Surrogate-model predictions

tetragonal TiAl (101)/orthorhombic TiSi (210) | ML-r2SCAN+rVV10 | work of separation 3.07 J/m²
In (101)/wurtzite-type GaN (10−10) | ML-r2SCAN+rVV10 (remark: this method failed its lab check) | work of separation 1.28 J/m²
cubic ScPt3 (111)/cubic ScPd3 (111) | ML-r2SCAN+rVV10 | work of separation 4.23 J/m²
rhombohedral YOF (01-12)/trigonal Er2O2Se (0001) | ML-r2SCAN+rVV10 | work of separation 1.92 J/m²
hexagonal Ta4AlC3 (0001)/tetragonal Zr2Si (001) | ML-r2SCAN+rVV10 | work of separation 3.9 J/m²
tetragonal TaTe4 (100)/cubic RhSi (100) | ML-r2SCAN+rVV10 | work of separation 0.98 J/m²
cubic Sc3InN (100)/tetragonal ZrH2 (101) | ML-r2SCAN+rVV10 | work of separation 1.87 J/m²
orthorhombic IrGe (001)/hexagonal YbSi2 (11-20) | ML-r2SCAN+rVV10 | work of separation 2.31 J/m²
orthorhombic PdSe2 (001)/tetragonal ZnIn2Se4 (001) | ML-r2SCAN+rVV10 | work of separation 0.48 J/m²
cubic Si (110)/tetragonal PbTiO3 (100) | ML-r2SCAN+rVV10 | work of separation 1.39 J/m²
Im-3m Fe(110) on Ia-3 AgSbF6(110) | ML-r2SCAN+rVV10 (remark: this method failed a lab check: work of separation) | work of separation 1.16 J/m²
Pm-3m YB6(110) on Pm-3m FeNi3(110) | ML-r2SCAN+rVV10 | work of separation 3.93 J/m²
hexagonal Pt2Ge (10-10)/tetragonal IrO2 (100) | ML-r2SCAN+rVV10 | work of separation 2.38 J/m²
Pm-3m TbHg(110) on P-3m1 Li2CeP2(0001) | ML-r2SCAN+rVV10 (remark: this method failed a lab check: work of separation) | work of separation 1.25 J/m²
cubic Pd (111)/cubic ZrRu (111) | ML-r2SCAN+rVV10 | work of separation 4.35 J/m²
tetragonal TaTe4 (100)/tetragonal NbPd3 (101) | ML-r2SCAN+rVV10 | work of separation 2.45 J/m²
I41/amd MoB(001) on Fm-3m PbSe(111) | ML-r2SCAN+rVV10 (remark: this method failed a lab check: work of separation) | work of separation 0.77 J/m²
CuZn (110)/rock salt-type NbN (001) | ML-r2SCAN+rVV10 (remark: this method has passed no lab check, and failed one on pairs that react) | work of separation 1.81 J/m²
hexagonal NiSb (10-10)/cubic CdSe (110) | ML-r2SCAN+rVV10 (remark: this method failed a lab check: work of separation) | work of separation 0.47 J/m²
K(110) on VB(111) (CrB structure) | ML-r2SCAN+rVV10 (remark: this method has passed no lab check, and failed one on pairs that react) | work of separation 1.09 J/m²
hexagonal Hf (0001)/trigonal HfTe2 (0001) | ML-r2SCAN+rVV10 | work of separation 1.56 J/m²
cubic ScS (100)/tetragonal Ba2OTe (001) | ML-r2SCAN+rVV10 (remark: this method failed a lab check: work of separation) | work of separation 0.41 J/m²
hexagonal V2AlC (0001)/cubic HoN (100) | ML-r2SCAN+rVV10 (remark: this method failed a lab check: work of separation) | work of separation 3.15 J/m²
cubic NiSi2 (110)/rhombohedral Sb2Te3 (0001) | ML-r2SCAN+rVV10 (remark: this method failed a lab check: work of separation) | work of separation 0.45 J/m²
orthorhombic PtSi (011)/cubic KH (100) | ML-r2SCAN+rVV10 (remark: this method failed a lab check: work of separation) | work of separation 1 J/m²
monoclinic Pt6Si5 (001)/cubic AlSb (110) | ML-r2SCAN+rVV10 (remark: this method failed a lab check: work of separation) | work of separation 1.87 J/m²
tetragonal TiAlN2 (001) [rock salt (100)]/cubic Pt (110) | ML-r2SCAN+rVV10 | work of separation 4.03 J/m²
tetragonal Ti2N (210)/tetragonal Nb3B2 (111) | ML-r2SCAN+rVV10 | work of separation 4.64 J/m²
rhombohedral LaCuO3 (01-12)/orthorhombic Bi2MoO6 (110) | ML-r2SCAN+rVV10 (remark: this method failed a lab check: work of separation) | work of separation 1.11 J/m²
rhombohedral ZnTiO3 (10-14)/cubic CsAu (110) | ML-r2SCAN+rVV10 | work of separation 0.51 J/m²
monoclinic Ir4Si5 (001)/hexagonal LaZn5 (0001) | ML-r2SCAN+rVV10 | work of separation 2.75 J/m²
cubic Y2C3 (100)/tetragonal FePd (001) | ML-r2SCAN+rVV10 | work of separation 3.11 J/m²